# Estimates from a network trained on simulations for materials that may not exist

Crystal  Space group  Case  Functional  Remark  Result
Ca2MgO4(113) surface  Cmcm  -  ML-r²SCAN+U+rVV10  -  VBM depth below vacuum 4.2 eV
Cs3Pb2PaO6  P-3m1  oxygen diffusion via vacancies, ion charge: 1, path: the easiest  ML-r²SCAN on a learned potential's paths  -  Em 0.7 eV
lithium hexafluorotitanate  P4_2/mnm  -  ML-r²SCAN+U  -  mh 4 m_0
ZnCdSeTe  R3m  -  ML-QSGW  -  predicted bandgap energy 2.2 eV
calcium arsenate  C2/m  -  ML-DFT (r2SCAN)  -  effective mass of electrons 0.5 m_0
Ti2CrRh  P4/mmm  (102) surface  ML-DFT (r2SCAN)  -  vacuum work function 4.4 eV
Be(0001) on a β-gallia-structured Ga2O3(100) substrate  -  -  ML-r²SCAN+rVV10 with HSE06 band edges  -  φBn 0.5 eV
interface of KTaxSb1−xO3 (x = 0.25) with SrHfO3, strained to BaTiO3 (001)  -  -  an ML model of a dielectric-dependent hybrid+SOC  this method failed a lab check  conduction band discontinuity ΔEc (positive if higher in SrHfO3) 3.6 eV
Pnma YF3(111) on P42/mnm FeGa3(101)  -  -  ML-r²SCAN+rVV10  this method failed a lab check  work of separation per unit area 0.9 J m-2
Ba2MgO4(101) surface  Pnma  from the bulk band edges  ML-hybrid DFT (HSE06)  -  VBM depth below vacuum 4.8 eV
RhTe2–monolayer BiOBr interface  -  -  ML-r²SCAN+rVV10 with HSE06 band edges  this method failed a lab check  φBn 0.2 eV
LuSbTePb7O14  P-1  -  ML-DFT (r2SCAN)  -  mh 3 m_0
ScSi2  I4/mmm  (110) surface  ML-RPBE  -  *CH3 adsorption energy ΔE from RPBE 0.6 eV
La2YZrCu3Ag3  Fmmm  -  ML-DFT (r2SCAN)  -  bulk elastic modulus 75 GPa
TeSe2  R-3m  carbon-for-tellurium substitution, in the growth that favours it most  ML-r²SCAN+rVV10 with HSE06 band edges  further charges may be stable  formation energy for EF in the middle of the band gap 2.8 eV
RbCu2VS4  Ama2  hydrogen in an interstitial position  ML-r²SCAN with HSE06 band edges  further charges may be stable  ε(+1/0) − Ev 0.9 eV